compound & method & remark & electron injection barrier [eV] \\
\hline
interface between ErBi and GaAs(001) & ML-r2SCAN with HSE06 band edges & this method failed a lab check; 4f levels left out & 0.45 \\
NbNi3 on CdSe(0001) & ML-r2SCAN with HSE06 band edges & this method failed a lab check & -0.34 \\
interface between Rh$_{3}$Se$_{8}$ and Ge(110) & ML-r2SCAN with HSE06 band edges & this method failed a lab check & 0.47 \\
interface between VRh and O-terminated diamond(001) & ML-r2SCAN with HSE06 band edges & this method failed a lab check & 3.06 \\
interface between Be$_{5}$Au and Si(111) & ML-r2SCAN with HSE06 band edges & this method failed a lab check & 0.64 \\
interface between Ag$_{3}$Sb and 6H-SiC(0001) & ML-r2SCAN with HSE06 band edges & this method failed a lab check & 1.13 \\
interface between Zr$_{3}$Cu$_{4}$Si$_{2}$ and Ga$_{2}$AsSb(001) & ML-r2SCAN with HSE06 band edges & this method failed a lab check & 0.07 \\
interface between LaPd$_{5}$ and AlP(001) & ML-r2SCAN with HSE06 band edges & this method failed a lab check & 0.75 \\
interface between HfGe$_{2}$ and Si(001), with interfacial S & ML-r2SCAN with HSE06 band edges & this method failed a lab check & 0.28 \\
interface between Mo$_{3}$Os and β-Ga$_{2}$O$_{3}$(001) & ML-r2SCAN with HSE06 band edges & this method failed a lab check & 0.33 \\
interface between Nb$_{6}$C$_{5}$ and GaN(000$\bar{1}$) & ML-r2SCAN with HSE06 band edges & this method failed a lab check & 0.90 \\
interface between ScCu$_{2}$Ga and 3C-SiC(001) & ML-r2SCAN with HSE06 band edges & this method failed a lab check & 0.30 \\
interface between ZrRh$_{3}$ and H-terminated diamond(001) & ML-r2SCAN with HSE06 band edges & this method failed a lab check & 4.33 \\
interface between Mo$_{3}$Si and β-Ga$_{2}$O$_{3}$(100) & ML-r2SCAN with HSE06 band edges & this method failed a lab check & 0.36 \\
interface between Zn and H-terminated diamond(110) & ML-r2SCAN with HSE06 band edges & this method failed a lab check & 4.91 \\
interface between Nb$_{3}$Te and GaN(000$\bar{1}$) & ML-r2SCAN with HSE06 band edges & this method failed a lab check & 0.80 \\
interface between LaZn and InAlP$_{2}$(001) & ML-r2SCAN with HSE06 band edges & this method failed a lab check & 0.70 \\
interface between YGe and In$_{2}$AsP(110) & ML-r2SCAN with HSE06 band edges & this method failed a lab check & -0.21 \\
ScIn3 on AlGaN2(000-1) & ML-r2SCAN with HSE06 band edges & this method failed a lab check & 1.46 \\
interface between ScPd and AlGaAs$_{2}$(110) & ML-r2SCAN with HSE06 band edges & this method failed a lab check & 0.71 \\
ZrH on Ga2AsP(110) & ML-r2SCAN with HSE06 band edges & this method failed a lab check & 0.94 \\
interface between NbAu$_{2}$ and ZnO(0001) & ML-r2SCAN with HSE06 band edges & this method failed a lab check & -0.77 \\
interface between HfGe and β-Ga$_{2}$O$_{3}$(001) & ML-r2SCAN with HSE06 band edges & this method failed a lab check & -0.05 \\
FeB4 on AlGaAs2(001) & ML-r2SCAN with HSE06 band edges & this method failed a lab check & 0.87 \\